# A fitted model's guesses for known or invented materials

According to ML-HSE06 hybrid DFT, a H interstitial defect in Ni3Nb2S8 [#55] (remark: further charges may be stable) has a (+1/0) thermodynamic transition level above the valence band edge of 0.79 eV.

At the ML-r2SCAN+rVV10 level, melt-quenched amorphous SiO2–Y2O3–Nb2O5 (85.1 mol% SiO2, 12.1 mol% Y2O3, 2.9 mol% Nb2O5) (remark: a learned potential made the glass) shows a material density of 3.03 g/cm^3.

According to ML-HSE06 hybrid DFT, TiPuPbO6 [#163] has an estimated band gap of 2.37 eV.

According to ML-r2SCAN+rVV10, BaAgLiGeS4 [P21/c] has a shear modulus of 18.6 GPa.

According to ML-r2SCAN meta-GGA, Sc2Li3Rb3F12 [#230] has a ΔHf of -3.61 eV atom⁻¹.

According to ML-HSE06 hybrid DFT, melt-quenched amorphous Te46Se43Si11 (remark: a learned potential made the glass) has an estimated energy gap excluding band tails of 1.65 eV.

According to ML-r2SCAN+rVV10 with HSE06 band edges, P-6m2 WN(10-10) on F-43m ZnS(110) (remark: this method failed a lab check) has an n-type Schottky barrier height of 1.74 eV.

At the ML-r2SCAN+rVV10 level, C20H10F8N4 [#2] shows a valence-band hole effective mass of 6.1 m0.

At the ML-r2SCAN, quasi-harmonic to first order level, CaZn3Si2O8 [#4] shows a direction-averaged linear expansion coefficient αL(300 K) computed with the r2SCAN functional of 4.5 ×10⁻⁶ K⁻¹.

According to ML-r2SCAN meta-GGA, amorphous S60Sc36Sr4 oxide (remark: a learned potential made the glass) has a per-atom formation energy of -2.71 eV atom⁻¹.

According to ML-r2SCAN meta-GGA, RbCsSeO3 [#164] has an average electron effective mass of 1.67 m0.

According to ML-r2SCAN meta-GGA, a neutral N vacancy in MgBe5N4 [I-4] (N-rich) has an E_f of 5.49 eV.

At the ML-r2SCAN+rVV10 level, melt-quenched amorphous Ge49Se29P22 (remark: a learned potential made the glass) shows a modulus of elasticity in tension of 45.0 GPa.

At the ML-r2SCAN meta-GGA level, crystalline LuWN2/a-Al2O3 (remark: a learned potential made the glass) shows an unrelaxed work of separation of 1.52 J m-2.

According to ML-r2SCAN+rVV10, LaHAs2O7·3H2O [#41] has a valence-band hole effective mass of 7.3 m0.

At the ML-r2SCAN meta-GGA level, Ca2NbCrN5 [Cmc21] shows an average electron effective mass of 1.76 m0.